According to ML-DD-r²SCANH, BaSmPO [R-3m] (remark: 4f levels left out) has an estimated band gap of 1.6 eV.

According to ML-HSE, Au5PdSr [C2/c] has an estimated band gap of 0.0 eV.

According to ML-G0W0 with spin-orbit coupling, Cd7CaO8 [Cm] has an estimated band gap of 1.6 eV.

At the ML-HSE level, Al2Mg2Se4S [C2/c] shows an estimated band gap of 2.6 eV.

At the ML-HSE level, Sr3Al2F12 [Imm2] shows an estimated band gap of 9.3 eV.

According to ML-HSE, Bi4Y2O8Se [P4/mmm] has an estimated band gap of 1.1 eV.

At the ML-HSE06+D3 level, Mg3AsN [R-3] shows an estimated band gap of 2.0 eV.

According to ML-HSE06 with spin-orbit coupling, Au4Mg2Y3 [Amm2] has an estimated band gap of 0.0 eV.

At the ML-HSE level, GaCsBr4 [P2/c] shows an estimated band gap of 4.7 eV.

According to ML-HSE, Ag2Zn2V7PSe16 [R3] has an estimated band gap of 0.9 eV.

According to ML-HSE, SiIr3Te5 [R-3m] has an estimated band gap of 0.0 eV.

At the ML-HSE level, BaCu3Hf4O12 [Im-3] shows an estimated band gap of 3.8 eV.

According to ML-GW (G0W0@r²SCAN), ordered Mg0.5Cd0.5BeS2 [I-42d] has an estimated band gap of 4.7 eV.

According to ML-HSE, UNaO3Cl [Imma] has an estimated band gap of 3.9 eV.

According to ML-HSE, MgSiF6 [P-1] has an estimated band gap of 10.2 eV.

According to ML-HSE, BeHg3Se4 [P-43m] has an estimated band gap of 0.8 eV.

According to ML-HSE, ZnMn3Cr2 [P4/mmm] has an estimated band gap of 0.0 eV.

At the ML-HSE level, YTlTe2 [Pbcm] shows an estimated band gap of 1.3 eV.

According to ML-HSE, Dy6Na8HSi6O26F [P1] (remark: 4f levels left out) has an estimated band gap of 5.9 eV.

According to ML-PBE0, TeZr15O32 [P1] has an estimated band gap of 4.7 eV.

At the ML-HSE level, ordered Mn2Sn0.25Si1.75O7 [P1] shows an estimated band gap of 2.6 eV.

At the ML-HSE level, MgNa2O2 [Ibam] shows an estimated band gap of 4.0 eV.

At the ML-HSE level, PaCs2F6 [P-1] shows an estimated band gap of 3.0 eV.

According to ML-HSE06+D3, SnHgCuLiSe4 [I-4] has an estimated band gap of 1.0 eV.